Estimates for ideal, clean interfaces

formula & functional & remark & interfacial work of separation [J m-2] \\
\hline
Pm-3m PdCu3(100) on Fm-3m MgS(100) & ML-r2SCAN+rVV10 & this method failed a lab check: work of separation & 1.14 \\
TaN(10-10) (P-6m2)/cubic NdCd(111) & ML-r2SCAN+rVV10 & - & 2.02 \\